Estimates, from a fitted model

Columns: ML-estimated melting point [K]; ML-estimated Debye temperature [K]; ML-estimated formation enthalpy [eV/atom]; ML-estimated bulk modulus [GPa]
AsI3O: 438 119 -0.43 11
Cd2EuO6V: 1552 342 -2.4 120
CaMgGe2O6: 1675 519 -2.6 110
HoCs3Cl6: 1130 148 -2.5 16
Sm4MgCo: 931 192 -0.15 46
K3LaCl6: 939 195 -2.4 17
MnCl (manganese(I) chloride): 928 231 -1.0 26
AsPb2: 666 138 -0.09 46